Machine-learning estimates, not calculations

[surrogate HSE06] sapphire (Al2O3), La–Si complex (La_Al–Si_O): binding energy (positive if they attract) (La_Al(0) + Si_O(+6) → La_Al–Si_O(+6)) = 2.15 eV
[estimated HSE06] zinc-blende InP (F-43m), As on In's site next to Cd on In's site: binding energy (positive if they attract) (between neutral defects) = 1.28 eV
[ML-predicted HSE06] CuAu-type In0.5Ga0.5As, N–Ni complex (N_i–Ni_i), an ordered alloy: binding energy (positive if they attract) (N_i(+1) + Ni_i(0) → N_i–Ni_i(+1)) = 0.7 eV
[ML-HSE06] monoclinic Ga2O3, Mo–Nb complex (Mo_Ga–Nb_Ga): binding energy (positive if they attract) (Fermi level at the conduction band's bottom) = 0.15 eV
[ML-estimated HSE06] zinc-blende CdTe (F-43m, No. 216), Be–P complex (Be_Cd–P_Te): binding energy (positive if they attract) (between neutral defects) = -0.05 eV
[ML-HSE06] monoclinic ZrO2, complex of In on the Zr site and interstitial vanadium: binding energy (positive if they attract) (between neutral defects) = 3.96 eV
[ML-predicted HSE06] 3C-GaP, As–F complex (As_Ga–F_P): binding energy (positive if they attract) (between neutral defects) = 1.82 eV
[estimated HSE06] ordered Hf0.5Zr0.5O2 (Pc, No. 7), Al–Li complex (Al_Hf–Li_Zr), an ordered alloy: binding energy (positive if they attract) (Al_Hf(0) + Li_Zr(0) → Al_Hf–Li_Zr(0)) = 1.33 eV
[ML-HSE06] rutile SnO2 (P42/mnm, No. 136), C–Ni complex (C_O–Ni_i): binding energy (positive if they attract) (C_O(-1) + Ni_i(+1) → C_O–Ni_i(0)) = 1.74 eV
[estimated HSE06] 4H-SiC, F–Se complex (F_C–Se_C): binding energy (positive if they attract) (Fermi level at mid-gap) = 0.24 eV
[estimated HSE06] h-BN (P63/mmc), Nb on B's site next to a vacancy of N: binding energy (positive if they attract) (Nb_B(+2) + v_N(+1) → Nb_B–v_N(+3)) = 0.4 eV
[surrogate HSE06] diamond cubic Si (Fd-3m, No. 227), Be–Si complex (Be_Si–Si_i): binding energy (positive if they attract) (Be_Si(-2) + Si_i(+2) + h⁺ → Be_Si–Si_i(+1)) = 3.23 eV
[estimated HSE06] baddeleyite-type HfO2, Sn–Na complex (Sn_Hf–Na_i): binding energy (positive if they attract) (Sn_Hf(0) + Na_i(+1) → Sn_Hf–Na_i(+1)) = 0.19 eV
[ML-HSE06] wurtzite GaN, La–N complex (La_Ga–N_i): binding energy (positive if they attract) (La_Ga(0) + N_i(-1) → La_Ga–N_i(-1)) = 0.38 eV
[estimated HSE06] anatase TiO2 (I41/amd, No. 141), In–N complex (In_Ti–N_O): binding energy (positive if they attract) (In_Ti(-1) + N_O(+5) → In_Ti–N_O(+4)) = 0.67 eV
[ML-estimated HSE06] N2 O1 Si2 (Cmc21, No. 36), Fe–Na complex (Fe_i–Na_i): binding energy (positive if they attract) (Fe_i(0) + Na_i(+1) → Fe_i–Na_i(+1)) = 0.38 eV
[ML-HSE06] rock-salt MgO, C–F complex (C_O–F_i): binding energy (positive if they attract) (C_O(+4) + F_i(-1) → C_O–F_i(+3)) = 3.86 eV
[ML-HSE06] 2H-MoS2, Al–Se complex (Al_Mo–Se_S): binding energy (positive if they attract) (Fermi level at mid-gap) = 0.03 eV
[ML-predicted HSE06] zinc-blende Si0.5Ge0.5, Pd–Li complex (Pd_Ge–Li_i), an ordered alloy: binding energy (positive if they attract) (between neutral defects) = 1.11 eV
[ML-predicted HSE06] bixbyite In2O3 (Ia-3), S on O's site next to interstitial H: binding energy (positive if they attract) (Fermi level at the host's own trapped hole's level) = -1.63 eV
[ML-HSE06] diamond-cubic Ge (Fd-3m), Be on Ge's site next to O on Ge's site: binding energy (positive if they attract) (between neutral defects) = 2.17 eV
[ML-predicted HSE06] cubic diamond (C), P–Cl complex (P_C–Cl_i): binding energy (positive if they attract) (P_C(+1) + Cl_i(0) → P_C–Cl_i(+1)) = 0.03 eV
[surrogate HSE06] zinc-blende AlAs, S–Si complex (S_As–Si_Al): binding energy (positive if they attract) (S_As(+1) + Si_Al(+1) + 2 e⁻ → S_As–Si_Al(0)) = 0.31 eV
[estimated HSE06] tungstenite (WS2) (P63/mmc, No. 194), Al–Sn complex (Al_W–Sn_W): binding energy (positive if they attract) (Al_W(-1) + Sn_W(-1) → Al_W–Sn_W(-2)) = -0.09 eV
[estimated HSE06] zircon-type HfSiO4, vacancy–K complex (V_Hf–K_i): binding energy (positive if they attract) (v_Hf(-4) + K_i(+1) → v_Hf–K_i(-3)) = 3.9 eV
[ML-HSE06] wurtzite AlN, complex of Sb on the Al site and interstitial vanadium: binding energy (positive if they attract) (Sb_Al(+2) + vanadium_i(+1) → Sb_Al–vanadium_i(+3)) = -0.81 eV
[estimated HSE06] zinc-blende GaAs (F-43m, No. 216), Cd–Se complex (Cd_Ga–Se_As): binding energy (positive if they attract) (Cd_Ga(-1) + Se_As(+1) → Cd_Ga–Se_As(0)) = 0.56 eV
[ML-predicted HSE06] InGaZnO4 (P2/m), Sc on In's site next to a vacancy of In, an ordered alloy: binding energy (positive if they attract) (between neutral defects) = 0.13 eV
[surrogate HSE06] zinc-blende ZnS, O–Sc complex (O_S–Sc_Zn): binding energy (positive if they attract) (O_S(0) + Sc_Zn(-1) → O_S–Sc_Zn(-1)) = 0.61 eV
[surrogate HSE06] ceria (CeO2) (Fm-3m, No. 225), Cu–Mn complex (Cu_i–Mn_i): binding energy (positive if they attract) (Cu_i(+1) + Mn_i(+1) → Cu_i–Mn_i(+2)) = 0.55 eV
[ML-estimated HSE06] zinc-blende GaSb (F-43m, No. 216), Sr–Cl complex (Sr_Ga–Cl_i): binding energy (positive if they attract) (Sr_Ga(-1) + Cl_i(-1) → Sr_Ga–Cl_i(-2)) = 0.12 eV
[ML-predicted HSE06] hexagonal La2O3 (P-3m1, No. 164), Al–C complex (Al_La–C_La): binding energy (positive if they attract) (Al_La(0) + C_La(+1) → Al_La–C_La(+1)) = 0.58 eV